{"compound": "CoBi2Se4 bilayer", "method": "ML-r²SCAN+rVV10", "remark": "this method failed a lab check", "interlayer separation energy [J/m²]": 0.317}
{"compound": "Fe2LaSe2 bilayer", "method": "ML-r²SCAN+rVV10", "remark": "this method failed a lab check", "interlayer separation energy [J/m²]": 0.365}
{"compound": "bilayer NbOCl2", "method": "ML-r²SCAN+rVV10", "remark": "this method failed a lab check", "interlayer separation energy [J/m²]": 0.218}
{"compound": "bilayer BiHBr2", "method": "ML-r²SCAN+rVV10", "remark": "this method failed a lab check", "interlayer separation energy [J/m²]": 0.210}